| formula | symmetry | system | method | remark | result |
|---|---|---|---|---|---|
| hexagonal Ti3Ir2Rh3 | #189 | - | ML-r2SCAN meta-GGA | - | formation enthalpy -0.84 eV/atom |
| a-As59Te26Ge15 | - | - | ML-r2SCAN+rVV10 | a learned potential made the glass | mass per unit volume 5.09 g/cc |
| Ta3Al3N | P21/c | - | ML-r2SCAN meta-GGA | - | predicted bandgap 0.00 eV |
| orthorhombic Ce7Al7Pd18Pt4Rh | #62 | - | ML-r2SCAN meta-GGA | - | unscreened plasma frequency 1.93 eV |
| monolayer GaS on Re(0001) | - | - | ML-r2SCAN+rVV10 | - | unrelaxed W_sep 1.08 J/m2 |
| single-layer SnO supported on TaC (100) | - | - | ML-r2SCAN+rVV10 | - | unrelaxed W_sep 0.74 J/m2 |
| trigonal CuZnGaF6 | #163 | - | ML-HSE06 hybrid DFT | - | predicted bandgap 2.15 eV |
| hexagonal Fe2CoS3O12 | #185 | missing O atom, in the growth that favours it most | ML-r2SCAN with HSE06 band edges | further charges may be stable | defect formation energy E^f for a mid-gap Fermi level 1.19 eV |
| Ru | Fm-3m | dilute Mg solute | ML-r2SCAN meta-GGA | - | solution energy relative to the elemental solute 0.51 eV |
| orthorhombic InTaO4 | #65 | (010) surface, from the bulk band edges | ML-HSE06 hybrid DFT | - | valence band maximum below the vacuum level 8.16 eV |
| InP/Al0.5625Ga0.4375As0.4375Sb0.5625 on In0.25Al0.75As(001) | - | - | ML-HSE06 + SOC | this method failed a lab check | valence band offset ΔEv (positive if lower in the second layer) -0.74 eV |
| Sr0.5Pb0.5SnO3/SrHfO3, strained to NdGaO3 (001) | - | - | an ML model of a dielectric-dependent hybrid + SOC | this method failed a lab check | valence band offset ΔEv (positive if lower in the second layer) 1.00 eV |
| rhombohedral Sc2Fe2Ni19Ag2 | #166 | - | ML-r2SCAN, quasi-harmonic to first order | - | direction-averaged linear expansion coefficient αL(300 K) computed with the r2SCAN functional 11.5 ppm/°C |
| 3C-AlN | - | (110) surface | ML-r2SCAN meta-GGA | - | valence band maximum below the vacuum level 5.87 eV |
| hexagonal Y3CuSiSe7 | #173 | - | ML-r2SCAN+rVV10 | - | bulk modulus B 63 GPa |
| PrCo2Ga | Pmma | - | ML-r2SCAN meta-GGA | - | formation enthalpy -0.27 eV/atom |